Machine-learning estimates, not calculations

Compound & Method & Remark & Work of separation [J/m²] \\
\hline
Ti(0001) on Ta-ended TaN(10−11) (tungsten carbide structure) & estimated r²SCAN+rVV10 & this method has passed no lab check, and failed one on pairs that react & 4.6 \\
tetragonal Mo$_5$Si$_3$(100)/cubic TiRu(100) & estimated r²SCAN+rVV10 & - & 4.65 \\
C15 ZrW$_2$(111)/rhombohedral Bi(01-12) & estimated r²SCAN+rVV10 & - & 3.25 \\
cubic LaH$_2$(110)/cubic CeO$_2$(111) & estimated r²SCAN+rVV10 & this method failed a lab check: work of separation & 1.79 \\
Pnma Ni2Si(100) on Fdd2 Y3Ge5(010) & estimated r²SCAN+rVV10 & - & 2.83 \\
hexagonal Mg(10-10)/rhombohedral Ba$_3$Nb$_2$O$_8$(01-12) & estimated r²SCAN+rVV10 & this method failed a lab check: work of separation & 0.68 \\
C15 ZrW$_2$(110)/orthorhombic Ir$_2$Si(100) & estimated r²SCAN+rVV10 & - & 6.21 \\
Ba(110) on top of Al-terminated 211 MAX-type Ta$_2$AlC(0001) & estimated r²SCAN+rVV10 & this method has passed no lab check, and failed one on pairs that react & 1.75 \\
pyrite CoS$_2$(100)/tetragonal BiOBr(001) & estimated r²SCAN+rVV10 & this method failed a lab check: work of separation & 0.36 \\
R-3m Y2C(0001) on R-3m AgScO2(01-12) & estimated r²SCAN+rVV10 & this method failed a lab check: work of separation & 3.03 \\
Fm-3m Ar(111) on C2/c LuNbO4(22-1) & estimated r²SCAN+rVV10 & - & 0.17 \\
cubic InP(100)/orthorhombic BaZnOS(010) & estimated r²SCAN+rVV10 & - & 0.54 \\